Crystal, Symmetry, System, Theory, Remark, Result
cubic KNiF3 (110)/hexagonal BN (0001) interface, -, -, ML-r2SCAN+rVV10 with HSE06 band edges, -, valence band offset E_v(KNiF3) − E_v(BN) -2.34 eV
stack with a mixed oxide of europium (50%) and yttrium (50%) between amorphous SiO2 and amorphous HfO2, -, -, ML-r²SCAN, a learned potential made the glass; this method failed a lab check; the HfO2 is largely crystalline, Vth change -0.417 V
Lu3Cu3Sb4, I-43d, -, ML-r2SCAN+rVV10, without LO-TO splitting, highest Γ-point phonon frequency 215 cm-1
Na2PuF6, P-3, "(10-10) surface plane, from the bulk band edges", ML-HSE, -, ionisation energy 7.86 eV
junction between Na0.5K0.5TaO3 and KNb0.25Ta0.75O3 (substrate: BiScO3(001)), -, -, an ML model of a dielectric-dependent hybrid with spin–orbit coupling, this method failed a lab check, conduction band offset E_c(KTa0.75Nb0.25O3) − E_c(K0.5Na0.5TaO3) -0.37 eV
X1 phase yttrium monosilicate, -, -, ML-DD-RSH-CAM with spin-orbit coupling, -, predicted energy band gap 8.22 eV
VH2C6Br2F, P1, -, ML-HSE, -, predicted energy band gap 1.33 eV
Hf2MoIr, P4/mmm, -, ML-r²SCAN, -, enthalpy of formation -0.61 eV atom⁻¹
NdTcAsO, P4/nmm, -, ML-HSE, 4f levels left out, predicted energy band gap 0.00 eV
In2SnN2, P63/mmc, (0001) surface, ML-r²SCAN, -, surface energy σ 0.29 J m-2
Ba3SnTe4, Pmm2, N_Te, ML-HSE, further charges may be stable, (0/-) CTL above the VBM 0.31 eV
Pd3Zn3Si, R-3m, -, ML-r²SCAN, -, intraband plasma frequency 5.79 eV
LaPt2SnSb, P4/nmm, "neutral La vacancy, La-rich", ML-r²SCAN, -, E_form 4.51 eV
tetragonal CdAs2 (110)/4H SiC (10-10) interface, -, -, ML-r2SCAN+rVV10 with HSE06 band edges, -, valence band offset E_v(CdAs2) − E_v(SiC) 0.83 eV
Cu2Al2Te3S, C2, La_Al, ML-HSE, further charges may be stable, (+/0) CTL above the VBM 0.03 eV
Al0.6875Ga0.3125Sb/AlAs0.125Sb0.875 on InP(001), -, -, ML-HSE06 with spin–orbit coupling, this method failed a lab check, valence band offset E_v(Al0.6875Ga0.3125Sb) − E_v(AlAs0.125Sb0.875) 0.26 eV
"a-Si-Sr-O-N (cation ratio Si:Sr = 76:24, N/(N+O) = 0.23)", -, -, ML-HSE, a learned potential made the glass, predicted band gap including tail states 4.43 eV
Sr2Ir3Ge, R-3m, -, ML-r²SCAN, -, enthalpy of formation -0.41 eV atom⁻¹
Y3Zr12In12CuPd8, Cccm, -, ML-r²SCAN, -, intraband plasma frequency 2.10 eV
YNb31N32, Pm-3m, -, "ML-r2SCAN, quasi-harmonic to first order", -, r²SCAN orientation-averaged coefficient of linear thermal expansion at 300 K 8.4 10⁻⁶/K
RuPtO4, I-4m2, "oxygen interstitial migration, path: the easiest", ML-r2SCAN on a learned potential's paths, -, migration energy barrier 1.04 eV
"a-Y-Ga-O-N (cation ratio Y:Ga = 76:24, N/(N+O) = 0.65)", -, -, ML-r2SCAN+rVV10, a learned potential made the glass, Young modulus 109 GPa
AlN (10-10) contacted by Mg2Er, -, -, ML-r²SCAN, -, interface energy per unit area 1.11 J m-2
C7H11N3O4, P21, (001) surface, ML-r2SCAN+rVV10, -, surface energy σ 0.18 J m-2